Approximate values from a learned model for known or invented materials

With ML-r²SCAN+rVV10 with HSE06 band edges, we obtain for Dy on Cd's site in MgCdSe2 (P-4m2) (remark: further charges may be stable; 4f levels left out) a donor level (0/1+) above E_v of 2.48 eV.
Calculations on the Cl(O) defect in hexagonal CoAlO3 (P63/mmc) with ML-HSE (remark: further charges may be stable) yield a donor level (0/1+) above E_v of 2.73 eV.
Calculations on the V(F) defect in triclinic Ra7Na3TlAg7S7F13 (P-1) with ML-r²SCAN with HSE06 band edges (remark: further charges may be stable) yield a donor level (0/1+) above E_v of 1.54 eV.
With ML-HSE, we obtain for Lu on Sr's site in SrHfN2 (R-3m) (remark: further charges may be stable) a donor level (0/1+) above E_v of 1.13 eV.
Calculations on P on N's site in InN (P63mc) with ML-HSE (remark: further charges may be stable) yield a donor level (0/1+) above E_v of 0.05 eV.
With ML-r²SCAN+rVV10 with HSE06 band edges, we obtain for the Ni(Zn) defect in cubic ordered ZnTe0.25Se0.75 (P-43m) (remark: further charges may be stable) a donor level (0/1+) above E_v of 0.13 eV.
Calculations on the Cu(Zn) defect in monoclinic Mg5ZnO6 (C2/m) with ML-r²SCAN with HSE06 band edges (remark: further charges may be stable) yield a donor level (0/1+) above E_v of 1.43 eV.
Calculations on Mo on V's site in Li5V2N5 (C2/m) with ML-HSE (remark: further charges may be stable) yield a donor level (0/1+) above E_v of 2.18 eV.